| Compound | Symmetry | System | Method | Remark | Result |
|---|---|---|---|---|---|
| Ca₂PbTiO₆ | P2₁/c | neutral oxygen vacancy (VO), μ_O at the O-rich limit | ML-DFT (r2SCAN) | - | defect formation enthalpy ΔH_f 2.32 eV |
| amorphous Si₀.₆₉Mg₀.₂Sc₀.₁₁O₁.₂₂₆N₀.₃₄₆ | - | - | an ML model of a learned potential | - | mass density 2.71 g/cc |
| TiSi3 on amorphous Al2O3 | - | - | ML-DFT (r2SCAN) | a learned potential made the glass; this method failed a lab check | Φ_m,eff 4.15 eV |
| EuSi2 on AlGaN2(10-10) | - | - | ML-r2SCAN with HSE06 band edges | this method failed a lab check | n-SBH 1.51 eV |
| Ca₆AuIn₃ | P2₁/m | - | ML-DFT (r2SCAN) | - | estimated VBM–CBM gap 0.00 eV |
| interface between Au₃Ga and a-HfO₂ | - | - | ML-DFT (r2SCAN) | a learned potential made the glass; this method failed a lab check | Φ_m,eff 4.23 eV |
| amorphous (Al₂O₃)₀.₄₇(La₂O₃)₀.₃₉(Ta₂O₅)₀.₁₄ | - | - | ML-r2SCAN+rVV10 | a learned potential made the glass | formation energy -3.45 eV per atom |
| ZrN (100) contact to single-layer ZrS₃ | - | - | ML-r2SCAN+rVV10 | - | work of separation without relaxation 2.98 J m⁻² |